ML-r2SCAN+U gives CaGaF5 [C2/m] a predicted Eg (direct) of 6.94 eV.